crystal & functional & remark & result \\
\hline
a-Sc23.6Al12.6Si3.1O60.6 & ML-HSE06 & a learned potential made the glass & predicted E_g including tail states 5.28 eV \\
amorphous Si78Sc14Y8 oxide & ML-r2SCAN & a learned potential made the glass & predicted E_g including tail states 4.59 eV \\
a-Si18Sr17.2Mg5.7O59 & ML-HSE06 & a learned potential made the glass & predicted E_g including tail states 5.27 eV \\
a-Ge21.3Sr18.1O60.6 & ML-HSE06 & a learned potential made the glass & predicted E_g including tail states 4.64 eV \\
amorphous gallium-arsenic-antimony-tellurium (13 at.% Ga, 30 at.% As, 11 at.% Sb and 46 at.% Te) & ML-HSE06 & a learned potential made the glass & predicted bandgap energy with band tails omitted 1.41 eV \\
a-Ga30Y10O60 & ML-r2SCAN & a learned potential made the glass & predicted E_g including tail states 3.46 eV \\
a-Al20.2Mg10.9Si6.9Ti2.4O59.7 & ML-r2SCAN & a learned potential made the glass & predicted E_g including tail states 3.44 eV \\
a-Zn18.4Si18Sc3.6O59.9 & ML-r2SCAN & a learned potential made the glass & predicted E_g including tail states 3.64 eV \\
amorphous gallium-tellurium (47 at.% Ga and 53 at.% Te) & ML-r2SCAN+D3 & a learned potential made the glass & predicted bandgap energy with band tails omitted 1.42 eV \\
a-Y18.6Si14.8Mg4.6O62 & ML-HSE06 & a learned potential made the glass & predicted E_g including tail states 5.53 eV \\
amorphous Si67Sc28Sr5 oxynitride with 12% N & ML-r2SCAN & a learned potential made the glass & predicted E_g including tail states 3.62 eV \\
amorphous Si70Sc30 oxynitride with 32% N & ML-r2SCAN & a learned potential made the glass & predicted E_g including tail states 3.18 eV \\
amorphous Si11Ga4Se85 & ML-HSE06 & a learned potential made the glass & predicted bandgap energy with band tails omitted 2.25 eV \\
amorphous germanium-arsenic-selenium-sulfur (21 at.% Ge, 11 at.% As, 15 at.% Se and 53 at.% S) & ML-HSE06 & a learned potential made the glass & predicted bandgap energy with band tails omitted 2.88 eV \\
a-Si29Ta5.5O53.1N12.4 & ML-r2SCAN & a learned potential made the glass & predicted E_g including tail states 2.65 eV \\
a-Si16.3Ti10.1Y8.3O65.3 & ML-r2SCAN & a learned potential made the glass & predicted E_g including tail states 3.32 eV \\
amorphous gallium-silicon-arsenic-tellurium-sulfur (5 at.% Ga, 19 at.% Si, 6 at.% As, 60 at.% Te and 10 at.% S) & ML-HSE06 & a learned potential made the glass & predicted bandgap energy with band tails omitted 1.63 eV \\
a-Si24.7Ti8.7O66.7 & ML-r2SCAN & a learned potential made the glass & predicted E_g including tail states 3.62 eV \\
amorphous germanium-silicon-arsenic-selenium (13 at.% Ge, 12 at.% Si, 18 at.% As and 57 at.% Se) & ML-HSE06 & a learned potential made the glass & predicted bandgap energy with band tails omitted 2.32 eV \\
amorphous germanium-arsenic-selenium (20 at.% Ge, 27 at.% As and 53 at.% Se) & ML-HSE06 & a learned potential made the glass & predicted bandgap energy with band tails omitted 2.16 eV \\
glassy SiO2–La2O3 (92.5 mol% SiO2, 7.5 mol% La2O3) & ML-r2SCAN & a learned potential made the glass & predicted E_g including tail states 4.60 eV \\
a-Si17.9Sc9.8La8.7O63.6 & ML-HSE06 & a learned potential made the glass & predicted E_g including tail states 5.71 eV \\
a-Si22Mg18.8O52.1N7.1 & ML-r2SCAN & a learned potential made the glass & predicted E_g including tail states 3.61 eV \\
a-Y17Al14.3Si7.3O61.5 & ML-HSE06 & a learned potential made the glass & predicted E_g including tail states 5.41 eV \\
amorphous Ge31Ga3Te66 & ML-r2SCAN+D3 & a learned potential made the glass & predicted bandgap energy with band tails omitted 0.90 eV \\
amorphous As51Sr44La5 oxide & ML-r2SCAN & a learned potential made the glass & predicted E_g including tail states 3.59 eV \\
a-La19.2Al10.7Ti4.2Si4.2O61.7 & ML-HSE06 & a learned potential made the glass & predicted E_g including tail states 5.04 eV \\
amorphous Te81Y19 oxide & ML-r2SCAN & a learned potential made the glass & predicted E_g including tail states 2.52 eV \\
a-Si19.3Al14.3Ti2.1O64.3 & ML-r2SCAN & a learned potential made the glass & predicted E_g including tail states 3.27 eV \\
amorphous germanium-arsenic-antimony-selenium (11 at.% Ge, 7 at.% As, 25 at.% Sb and 57 at.% Se) & ML-HSE06 & a learned potential made the glass & predicted bandgap energy with band tails omitted 2.01 eV \\
a-Si30.8Y5.4Al2.3O38.1N23.4 & ML-r2SCAN & a learned potential made the glass & predicted E_g including tail states 3.54 eV \\
a-Si29.7Al2.4Mg2.4O65.5 & ML-r2SCAN & a learned potential made the glass & predicted E_g including tail states 4.89 eV \\